# ML estimates for real and hypothetical materials

compound & space group & system & theory & remark & result \\
\hline
RhPTe & P2$_{1}$3 & - & ML-HSE06 & - & estimated band gap 1.32 eV \\
NiPt3Ga4 & R3 & - & ML-r2SCAN & - & phonon-limited resistivity at 300 K 28.4 μΩ cm \\
a-Hf$_{0.6}$P$_{0.4}$O$_{2.2}$ in contact with 1L-MoS$_{2}$ & - & - & ML-r2SCAN with hybrid band edges & a learned potential made the glass; this method failed a lab check & electron barrier 2.54 eV \\
CoP$_{2}$ (cobalt diphosphide) & R$\bar{3}$m & (01$\bar{1}$2) surface & ML-r2SCAN+D4 & - & surface energy 1.28 J/m² \\
amorphous Si$_{4}$Sb$_{89}$Se$_{7}$ (at.%) & - & - & ML-r2SCAN with HSE06's shift & a learned potential made the glass; this method failed a lab check & estimated Tauc gap 0.27 eV \\
TbScO$_{3}$ (terbium scandate) & P6$_{3}$cm & - & ML-r2SCAN & - & electron effective mass 1.01 electron masses \\
Cd$_{0.5}$Zn$_{0.5}$Se/In$_{0.0625}$Al$_{0.3125}$Ga$_{0.625}$As heterostructure on a (110) GaAs substrate & - & - & ML-HSE06+SOC & this method failed a lab check & hole barrier from the first layer into the second -0.63 eV \\
amorphous (Nb$_{2}$O$_{5}$)$_{0.515}$(MgO)$_{0.485}$ & - & - & ML-r2SCAN+rVV10 & a learned potential made the glass & Young's modulus 85 GPa \\
TaCsSiS$_{5}$ (1 0 3) & P$\bar{1}$ & from the bulk band edges & ML-HSE06 & - & ionization energy 6.33 eV \\
ScPt(110) deposited on Pr$_{2}$O$_{2}$Te(102) & - & - & ML-r2SCAN+rVV10 with HSE06 band edges & this method failed a lab check; 4f levels left out & electron barrier 0.86 eV \\
IrLa$_{4}$TeS$_{2}$ (2 1 0) & P2/m & - & ML-r2SCAN+rVV10 & - & work function 2.91 eV \\
amorphous Sn$_{48}$Ge$_{16}$Se$_{36}$ (at.%) & - & - & ML-r2SCAN+rVV10 & a learned potential made the glass & Young's modulus 35.1 GPa \\
Zr$_{3}$Al$_{3}$C$_{5}$(0001) deposited on hexagonal BN(0001) & - & - & ML-r2SCAN+rVV10 with HSE06 band edges & this method failed a lab check & electron barrier 1.64 eV \\
GaScBa$_{2}$Te$_{5}$ & Cmc2$_{1}$ & - & ML-r2SCAN+rVV10 & - & hole mass 0.74 m_e \\
BaSn$_{0.25}$Zr$_{0.75}$O$_{3}$/PbSnO$_{3}$ heterostructure on a (001) KTaO$_{3}$ substrate & - & - & an ML model of a dielectric-dependent hybrid+SOC & this method failed a lab check & electron barrier from the first layer into the second -1.81 eV \\
IrLiO$_{3}$ (0 1 1) & Cmcm & - & ML-r2SCAN+rVV10 & - & surface energy 1.26 J/m² \\
LiTbP4O12 & C2/c & at 300 K & ML-r2SCAN & - & isotopically pure lattice thermal conductivity 3.14 W/(m K) \\
SnInAsO$_{6}$ (10$\bar{1}$0) & P$\bar{3}$1c & - & ML-r2SCAN & - & ionization energy 7.40 eV \\
Cr$_{4}$ZnRaP$_{6}$O$_{22}$ (0 0 1) & F222 & - & ML-r2SCAN+U+rVV10 & - & ionization energy 5.35 eV \\
LiInMo3O8 & P3m1 & N on O's site & ML-HSE06 & further charges may be stable & transition level above valence band (0/-1) 1.06 eV \\
AuAg$_{4}$Ba$_{4}$RbS$_{7}$ & Cmcm & - & ML-r2SCAN+rVV10 & - & electron effective mass 0.51 electron masses \\
amorphous Nb34Se66 & - & - & ML-r2SCAN+rVV10 & a learned potential made the glass & formation energy -0.72 eV/atom \\
KMgCl$_{3}$ (potassium magnesium chloride) & Pm$\bar{3}$m & interstitial magnesium, under the most favorable growth conditions for the defect & ML-r2SCAN with HSE06 band edges & further charges may be stable & formation energy with Fermi level in mid gap 0.21 eV \\
Hg$_{2}$CdBaO$_{4}$ & R$\bar{3}$m & calculated at 300 K & ML-r2SCAN & - & isotopically pure lattice thermal conductivity 4.3 W/(m K) \\